Properties predicted by machine learning (not calculations):

crystal  space group  system  theory  remark  result
Y2Mn3RuSi4  P-4m2  -  ML-r²SCAN  -  predicted band gap Eg 0.00 eV
a-ZrO2 covered by AgAl  -  -  ML-r²SCAN  a learned potential made the glass  unrelaxed interfacial separation energy per unit area 1.73 J m⁻²
ZnPt2Ga2  P-3m1  -  ML-HSE06  -  predicted band gap Eg 0.00 eV
La6HfZr2P6  P4/mbm  -  ML-r²SCAN  -  K0 82 GPa
ordered Cd0.25Zn0.75S  P3m1  (01-11) face  ML-r²SCAN  -  γ_surf 0.53 J m⁻²
P63mc GaN (10-10)/P4/mmm PdHg (110) junction  -  -  ML-r²SCAN+rVV10  this method failed a lab check  work of separation (WoS) 1.49 J m⁻²
Cmcm NiB (010)/Pmn21 WTe2 (001) junction  -  -  ML-r²SCAN+rVV10  this method failed a lab check  work of separation (WoS) 0.70 J m⁻²
F-43m ZnS (110) contacted by Fm-3m Co2FeAl (110)  -  -  ML-r²SCAN+rVV10 with HSE06 band edges  this method failed a lab check  electron barrier height 0.97 eV
Be (0001)/LaOCl (001) stack  -  -  ML-r²SCAN+rVV10  this method failed a lab check  interfacial cleavage energy 0.22 J m⁻²
YAl6Te8  Fd-3m  -  ML-r²SCAN+rVV10  -  shear modulus G 16.8 GPa
junction between KNbO3 and PbZrO3 on a (001) SrZr0.75Ti0.25O3 substrate  -  -  an ML model of a dielectric-dependent hybrid + SOC  this method failed a lab check  conduction band lineup (PbZrO3 measured from KNbO3) 1.24 eV
CaO  Fm-3m  Ca migration by the vacancy mechanism, charge: 2, path: the easiest  ML-HSE06 on a learned potential's paths  -  activation barrier for hopping 1.98 eV
Al3GaSb3As  Pm  -  ML-r²SCAN and r²SCAN+rVV10  -  static dielectric constant ε0 12.2
YHf5GeSe9  R3m  -  ML-r²SCAN+rVV10  -  heat of formation -1.42 eV per atom
P-6m2 WN (0001)/R-3m Ba3As2O8 (0001) junction  -  -  ML-r²SCAN+rVV10  this method failed a lab check  work of separation (WoS) 0.90 J m⁻²
Hf2AgZn  Fm-3m  -  ML-r²SCAN  -  K0 126 GPa
Al4TiO8  C2/m  point defect N_O  ML-r²SCAN with HSE06 band edges  further charges may be stable  charge-state transition level (0/1−) referenced to the VBM 1.91 eV
Zn16S15  I-43m  (110) face  ML-r²SCAN  -  γ_surf 0.52 J m⁻²
Ca4N2BrF  R-3m  -  ML-HSE06  -  predicted band gap Eg 3.29 eV
Pm-3m CsPbCl3 (100) contacted by Fm-3m Pb (110), fit 3  -  -  ML-r²SCAN+rVV10 with HSE06 band edges  this method failed a lab check  electron barrier height 0.39 eV
Cu4TeS2O8  Pca21  -  ML-r²SCAN  without LO-TO splitting  highest phonon wavenumber at q = 0 (without LO–TO splitting) 1128 1/cm
two-layer Ti2PS2 slab  -  -  ML-r²SCAN+rVV10  this method failed a lab check  reversible work of separation per unit interface area 0.371 J m⁻²
C26H36N2O10Zn  C2  -  ML-r²SCAN+rVV10  -  K0 16.2 GPa
amorphous Hf0.7Ta0.3O1.31N0.56 on monolayer MoTe2  -  -  ML-r²SCAN with hybrid band edges  a learned potential made the glass; this method failed a lab check  conduction band offset (Hf0.7Ta0.3O1.31N0.56 relative to MoTe2) 0.90 eV
BaYAgTe3  Cmcm  point defect C_Te  ML-r²SCAN+rVV10 with HSE06 band edges  further charges may be stable  charge-state transition level (0/1−) referenced to the VBM 0.27 eV
1L Bi2Te3 contacted by Ru (11-20)  -  -  ML-r²SCAN+rVV10 with HSE06 band edges  this method failed a lab check  electron barrier height -0.52 eV
CuOs2As2  I4/mmm  -  ML-r²SCAN  -  K0 167 GPa
NaBC4N4  P-43m  neutral C vacancy, C-rich  ML-r²SCAN  -  formation energy 2.59 eV
Pnma Nb2C(100) on R-3c Ga2O3(0001)  -  -  ML-r²SCAN+rVV10  this method failed a lab check  work of separation (WoS) 2.86 J m⁻²
BaGaFe3O7  Cmm2  -  ML-r²SCAN+U  -  shear modulus G 33.7 GPa
monolayer HfSe2 on Cu(110)  -  -  ML-r²SCAN+rVV10  -  unrelaxed separation energy per unit area 1.00 J m⁻²
Na2PdTeO6  I4/mmm  -  ML-r²SCAN  -  heat of formation -1.19 eV per atom